ML estimates for materials that may not exist (not first-principles results):

We ran ML-r²SCAN+rVV10 with HSE06 band edges on the 1L phosphorene/NiTe<sub>2</sub> interface (remark: this method failed a lab check) and found that its electron barrier is 0.7 eV.
When the 1L PbI<sub>2</sub>/Tl(10-10) interface is calculated with ML-r²SCAN+rVV10 with HSE06 band edges (remark: this method failed a lab check), the electron barrier is -0.4 eV.
When the 1L phosphorene/Bi(01-12) interface is calculated with ML-r²SCAN+rVV10 with HSE06 band edges (remark: this method failed a lab check), the electron barrier is 0.5 eV.
When the 1L BiOBr/Sb(01-12) interface is calculated with ML-r²SCAN+rVV10 with HSE06 band edges (remark: this method failed a lab check), the electron barrier is -0.3 eV.